{"compound": "Fdd2 Y3Ge5(010) on P3221 SiO2(01-11)", "method": "ML-r2SCAN+rVV10 with HSE06 band edges", "remark": "this method failed a lab check", "electron barrier height [eV]": 3.08}
{"compound": "Cs2Fe(SO4)F3", "space_group": "Pbcn", "method": "ML-r2SCAN+U", "effective mass of a hole (m*h) [m_0]": 16.2}
{"compound": "Sn₂CaSr₅Se₄S₄", "space_group": "Cm, monoclinic", "system": "(010) face", "method": "ML-r2SCAN+rVV10", "ionisation energy [eV]": 4.03}
{"compound": "Na₈SiSb₄", "space_group": "Fd3̄m, cubic", "system": "interchange of one Na atom and one Si atom, charge: 0", "method": "ML-r2SCAN+rVV10", "close anti-site pair energy [eV]": 1.94}
{"compound": "Pca21 PtGeSe(010) on Fm-3m NdN(100)", "method": "ML-r2SCAN+rVV10 with HSE06 band edges", "remark": "4f levels left out", "valence band step from NdN to PtGeSe [eV]": -0.48}
{"compound": "β-AlIn0.25Ga0.75O3/β-In0.25Ga1.75O3 on β-AlIn0.25Ga0.75O3(010)", "method": "an ML model of a dielectric-dependent hybrid + SOC", "remark": "this method failed a lab check", "valence band step from β-In₀.₂₅Ga₁.₇₅O₃ to β-AlIn₀.₂₅Ga₀.₇₅O₃ [eV]": -0.06}
{"compound": "Ge₀.₉₀₆₂₅Si₀.₀₉₃₇₅/Sn₀.₀₉₃₇₅Si₀.₉₀₆₂₅ interface, (110) orientation, at the in-plane lattice constant of Si₀.₁₂₅Ge₀.₈₇₅", "method": "ML-HSE06 + SOC", "remark": "this method failed a lab check", "valence band step from Si₀.₉₀₆₂₅Sn₀.₀₉₃₇₅ to Si₀.₀₉₃₇₅Ge₀.₉₀₆₂₅ [eV]": 0.40}
{"compound": "lanthanum molybdenum oxide (La₂Mo₂O₉)", "space_group": "P2₁/c, monoclinic", "method": "ML-r2SCAN", "high-frequency dielectric constant": 4.47}
{"compound": "amorphous Zr59Pb41 oxide", "method": "ML-r2SCAN with HSE06's shift", "remark": "a learned potential made the glass; this method failed a lab check", "estimated band gap energy by the Tauc method [eV]": 3.36}
{"compound": "scandium ruthenium germanide (Sc₂RuGe)", "space_group": "P4/mmm, tetragonal", "method": "ML-r2SCAN", "E_form [eV per atom]": -0.70}
{"compound": "crystalline Cr₃Al/SiO₂", "method": "ML-r2SCAN", "remark": "a learned potential made the glass", "rigid work of separation [J/m2]": 1.40}
{"compound": "actinium cobalt sulfide (AcCoS₃)", "space_group": "I4₁/a, tetragonal", "method": "ML-r2SCAN", "G [GPa]": 31.3}